Read every value below as a machine-learned estimate of what the stated method would give, not as a calculation or measurement. Some random noise has been added.

The ML-predicted r²SCAN+rVV10 relaxed separation work (lower of the values for leaving the impurity on the film or on the substrate) for Co2Si-structured Ni2Si(210) coated with Os(0001), with 8.1 nitrogen atoms per square nanometre at the boundary (remark: this method has passed no lab check, and failed one on pairs that react) is about 2.5 J/m^2.
For a system consisting of a layer of Pd(111) on a substrate of Al-terminated γ-LiAlO2-structured LiAlO2(101) with 12.0 atoms of phosphorus per square nanometre sandwiched between them (remark: this method failed a lab check: a work of adhesion's change between two substrates), the ML-predicted r²SCAN+rVV10 work of separation (relaxed separated slabs minus the joined interface, per unit area, with the impurity on its preferred side) is 0.7 J/m^2.
Method: ML-predicted HSE06; property: binding energy (positive if they attract) (between neutral defects); structure: the Li_Si–F_Si pair in zinc-blende GeSi (an ordered alloy); value: 1.8 eV.
In this work, the work of separation for a film of Cu3Au(111) on TiSi2(111) (C49 type) with 8.0 fluorine atoms per square nanometre at the interface (remark: not checked against measurements) at the ML-predicted r²SCAN level is about 0.43 J/m^2.
Property: film-substrate work of separation (including relaxation, with the impurity remaining on the surface where it is more stable); system: Cr(110) in contact with rock salt-structured VC(001) across an interface containing 9.1 atoms of sulfur per square nanometre (remark: not checked against measurements); ML-predicted r²SCAN value: 0.20 J/m^2.
The ML-predicted HSE06 value of the binding energy (positive if they attract) (between neutral defects) for a Ta interstitial defect neighboring substitutional vanadium on the Si site in 4H-CSi (P63mc) is about 2.3 eV.
[ML-predicted r²SCAN] The interfacial dopant segregation energy for the lithium interstitial at the plane of contact between Ta5Si3 (relaxed from COD 1528331) and Si(111) (remark: an idealized interface) is about -0.3 eV.
